Sr2TiO4 (strontium orthotitanate) (I4/mmm), arsenic substitutional on oxygen by an ML model of the study of a defect (r2SCAN, against HSE06's band edges) (remark: further charges may be stable) → defect formation enthalpy at mid-gap EF under the growth conditions most favourable to the defect 2.04 eV
MoAgAsS (P-3m1), selenium substitutional on arsenic by an ML model of the study of a defect (r2SCAN+rVV10, against HSE06's band edges, with one trapped carrier's self-interaction removed) (remark: further charges may be stable) → defect formation enthalpy at mid-gap EF under the growth conditions most favourable to the defect 0.84 eV
GaPO4 (gallium orthophosphate) (Cmcm), oxygen monovacancy, under the most favorable growth conditions for the defect by ML-r2SCAN with HSE06 band edges (remark: further charges may be stable) → E_form (EF at midgap) 1.40 eV
Ca2Ti7O16 (R-3), cerium substitutional on calcium, under the most favorable growth conditions for the defect by ML-r2SCAN with HSE06 band edges (remark: further charges may be stable) → E_form (EF at midgap) -1.94 eV
RbPaAs2 (R-3m), protactinium monovacancy, under the most favorable growth conditions for the defect by ML-r2SCAN+rVV10 with HSE06 band edges (remark: further charges may be stable) → E_form (EF at midgap) 2.92 eV
double perovskite Gd2ZnTiO6, gadolinium-on-zinc antisite defect, under the most favorable growth conditions for the defect by ML-r2SCAN with HSE06 band edges (remark: further charges may be stable) → E_form (EF at midgap) 0.22 eV
Ag2HgSnTe3S (Cm), sulfur monovacancy, under the most favorable growth conditions for the defect by ML-r2SCAN+rVV10 with HSE06 band edges (remark: further charges may be stable) → E_form (EF at midgap) 1.14 eV
kesterite AgCuZnSnSe4, hydrogen at an interstitial site, under the most favorable growth conditions for the defect by ML-r2SCAN+rVV10 with HSE06 band edges (remark: further charges may be stable) → E_form (EF at midgap) 1.39 eV
NaPrTe2 (Fd-3m), iodine substitutional on tellurium, under the most favorable growth conditions for the defect by ML-r2SCAN+rVV10 with HSE06 band edges (remark: further charges may be stable) → E_form (EF at midgap) -0.35 eV
InSe (indium monoselenide) (P6_3/mmc), zinc at an interstitial site by an ML model of the study of a defect (r2SCAN+rVV10, against HSE06's band edges) (remark: further charges may be stable) → defect formation enthalpy at mid-gap EF under the growth conditions most favourable to the defect 1.26 eV
Er3InS6 (Cmc2_1), zirconium substitutional on erbium by an ML model of the study of a defect (r2SCAN+rVV10, against HSE06's band edges) (remark: further charges may be stable) → defect formation enthalpy at mid-gap EF under the growth conditions most favourable to the defect 0.10 eV
SrSc2S4 (Pnma), chlorine substitutional on sulfur, under the most favorable growth conditions for the defect by ML-r2SCAN with HSE06 band edges (remark: further charges may be stable) → E_form (EF at midgap) -0.35 eV
ordered Ba1.5Sr1.5SbN (P6_3/mmc), manganese substitutional on strontium, under the most favorable growth conditions for the defect by ML-r2SCAN+rVV10 with HSE06 band edges (remark: further charges may be stable) → E_form (EF at midgap) 0.84 eV
Ag2MgGeSe4 (I-4), aluminum substitutional on germanium by an ML model of the study of a defect (r2SCAN+rVV10, against HSE06's band edges) (remark: further charges may be stable) → defect formation enthalpy at mid-gap EF under the growth conditions most favourable to the defect 0.33 eV
Al4SiS4 (P6_3mc), silicon-on-aluminum antisite defect, under the most favorable growth conditions for the defect by ML-r2SCAN with HSE06 band edges (remark: further charges may be stable) → E_form (EF at midgap) 0.83 eV
TbAs (terbium arsenide) (F-43m), arsenic-on-terbium antisite defect, under the most favorable growth conditions for the defect by ML-r2SCAN with HSE06 band edges (remark: further charges may be stable) → E_form (EF at midgap) 1.93 eV
SrS (strontium sulphide) (Fm-3m), fluorine substitutional on sulfur, under the most favorable growth conditions for the defect by ML-r2SCAN+rVV10 with HSE06 band edges (remark: further charges may be stable) → E_form (EF at midgap) -0.56 eV
MgBi2O4 (P2_1/c), interstitial oxygen, under the most favorable growth conditions for the defect by ML-r2SCAN+rVV10 with HSE06 band edges (remark: further charges may be stable) → E_form (EF at midgap) 1.34 eV
Ag3NbSe2S2 (Cmm2), hydrogen at an interstitial site, under the most favorable growth conditions for the defect by ML-r2SCAN+rVV10 with HSE06 band edges (remark: further charges may be stable) → E_form (EF at midgap) 2.19 eV
CdGeAs2 (I-42d), interstitial As, in the growth that favours it most by ML-r2SCAN with HSE06 band edges (remark: further charges may be stable) → E_form (EF at midgap) 2.45 eV
SrB2S4 (P2_1/c), iridium substitutional on strontium, under the most favorable growth conditions for the defect by ML-r2SCAN with HSE06 band edges (remark: further charges may be stable) → E_form (EF at midgap) 2.10 eV
ZnGa3ON3 (P1), nickel substitutional on gallium by an ML model of the study of a defect (r2SCAN, against HSE06's band edges) (remark: further charges may be stable) → defect formation enthalpy at mid-gap EF under the growth conditions most favourable to the defect 3.48 eV
Sr2GaAlSe5 (Cmc2_1), silicon substitutional on gallium, under the most favorable growth conditions for the defect by ML-r2SCAN+rVV10 with HSE06 band edges (remark: further charges may be stable) → E_form (EF at midgap) 0.61 eV
BaAsSe3 (P2_1/c), bismuth substitutional on selenium, under the most favorable growth conditions for the defect by ML-r2SCAN+rVV10 with HSE06 band edges (remark: further charges may be stable) → E_form (EF at midgap) 2.14 eV
CaSb2O6 (calcium metaantimonate) (P-31m), hydrogen at an interstitial site, under the most favorable growth conditions for the defect by ML-r2SCAN with HSE06 band edges (remark: further charges may be stable) → E_form (EF at midgap) -0.05 eV
CdSb2O6 (P4_2/mnm), interstitial antimony, under the most favorable growth conditions for the defect by ML-r2SCAN with HSE06 band edges (remark: further charges may be stable) → E_form (EF at midgap) -0.20 eV
Ag2BeSnSe4 (I-4), Mg on Be's site, in the growth that favours it most by ML-r2SCAN+rVV10 with HSE06 band edges (remark: further charges may be stable) → E_form (EF at midgap) 0.08 eV
Ba3(PO4)2 (barium orthophosphate) (R-3m), neodymium substitutional on barium, under the most favorable growth conditions for the defect by ML-r2SCAN with HSE06 band edges (remark: further charges may be stable) → E_form (EF at midgap) 0.17 eV
Na2MgO2 (I4/mmm), iron substitutional on sodium, under the most favorable growth conditions for the defect by ML-r2SCAN with HSE06 band edges (remark: further charges may be stable) → E_form (EF at midgap) 0.79 eV
PbS (lead(II) sulfide) (Fm-3m), magnesium substitutional on lead, under the most favorable growth conditions for the defect by ML-r2SCAN+rVV10 with HSE06 band edges (remark: further charges may be stable) → E_form (EF at midgap) 0.34 eV
Ag3SbSe2S2 (C2), Cl on S's site, in the growth that favours it most by ML-r2SCAN+rVV10 with HSE06 band edges (remark: further charges may be stable) → E_form (EF at midgap) 0.82 eV
PbZn2O4 (Imma), lithium substitutional on zinc, under the most favorable growth conditions for the defect by ML-r2SCAN+rVV10 with HSE06 band edges (remark: further charges may be stable) → E_form (EF at midgap) 1.32 eV